Machine-learning estimates for materials that may not exist (not calculations).

We ran ML-r2SCAN meta-GGA on the ReB₂/GaP(110) contact and found that its interfacial energy per unit area (γ_int) is 2.54 J m-2.

We ran ML-r²SCAN+rVV10 on orthorhombic Na₄Ba₃As₄ (sodium barium arsenide) (space group C222) and found that its effective mass (holes) is 0.83 m0.

When the SiGe/Nb₀.₆As₀.₄O₂.₅ interface is calculated with ML-r²SCAN with hybrid band edges (remark: a learned potential made the glass; this method failed a lab check), the electron injection barrier is 0.68 eV.

We ran ML-r²SCAN+rVV10 on orthorhombic C₇H₈O₃Mo (space group P2₁2₁2₁) and found that its effective mass (holes) is 11.2 m0.